Rough figures, taken from calculations and perturbed at random.

Turning to a LaOBr/CdI<sub>2</sub> heterobilayer, the approximate r2SCAN+rVV10 with HSE06 band edges conduction band discontinuity ΔE<sub>c</sub> (positive if higher in LaOBr) amounts to about 0.93 eV.
The approximate r2SCAN+rVV10 with HSE06 band edges number for the conduction band discontinuity ΔE<sub>c</sub> (positive if higher in MoTeS) of a MoTeS/PtSSe heterobilayer is about -0.81 eV.
The approximate r2SCAN+rVV10 with HSE06 band edges functional places the conduction band discontinuity ΔE<sub>c</sub> (positive if higher in LaOCl) for a LaOCl/InOBr heterobilayer at 2.30 eV.
For the conduction band discontinuity ΔE<sub>c</sub> (positive if higher in CdCl<sub>2</sub>) of a CdCl<sub>2</sub>/GaS heterobilayer, approximate r2SCAN+rVV10 with HSE06 band edges yields about -0.4 eV.
Going by approximate r2SCAN+rVV10 with HSE06 band edges, the conduction band discontinuity ΔE<sub>c</sub> (positive if higher in WSe<sub>2</sub>) for a WSe<sub>2</sub>/GaSe heterobilayer should be about 0.1 eV.
Within the approximate r2SCAN+rVV10 with HSE06 band edges approximation, the conduction band discontinuity ΔE<sub>c</sub> (positive if higher in PtTeS) for PtTeS on Bi2Te2Se takes the value 0.21 eV.
In approximate r2SCAN+rVV10 with HSE06 band edges, the conduction band discontinuity ΔE<sub>c</sub> (positive if higher in HfSe<sub>2</sub>) associated with a HfSe<sub>2</sub>/PtS<sub>2</sub> heterobilayer is about -0.6 eV.
Evaluating the conduction band discontinuity ΔE<sub>c</sub> (positive if higher in GaSe) for a GaSe/PtO<sub>2</sub> heterobilayer with approximate r2SCAN+rVV10 with HSE06 band edges gives about 1.4 eV.
Density functional theory with approximate r2SCAN+rVV10 with HSE06 band edges puts the conduction band discontinuity ΔE<sub>c</sub> (positive if higher in MoSeS) for a MoSeS/HfSe<sub>2</sub> heterobilayer at 0.20 eV.
Modelling HfS2 on MoS2 with approximate r2SCAN+rVV10 with HSE06 band edges, one finds that the conduction band discontinuity ΔE<sub>c</sub> (positive if higher in HfS<sub>2</sub>) is about -0.40 eV.
Result for a WSeTe/PtSTe heterobilayer, approximate r2SCAN+rVV10 with HSE06 band edges level, conduction band discontinuity ΔE<sub>c</sub> (positive if higher in WSeTe): 0.75 eV.
Here the conduction band discontinuity ΔE<sub>c</sub> (positive if higher in BiOCl) for a BiOCl/CdPSe<sub>3</sub> heterobilayer is given by approximate r2SCAN+rVV10 with HSE06 band edges as about -1.23 eV.
What does approximate r2SCAN+rVV10 with HSE06 band edges give for the conduction band discontinuity ΔE<sub>c</sub> (positive if higher in PtTeSe) of PtTeSe on MoTeS? about 0.4 eV.
For MoTeS on MoSi2N4, the conduction band discontinuity ΔE<sub>c</sub> (positive if higher in MoTeS) at the approximate r2SCAN+rVV10 with HSE06 band edges level of theory is -1.29 eV.
For the conduction band discontinuity ΔE<sub>c</sub> (positive if higher in SnSe<sub>2</sub>) of a SnSe<sub>2</sub>/HfSSe heterobilayer, approximate r2SCAN+rVV10 with HSE06 band edges yields about 0.03 eV.
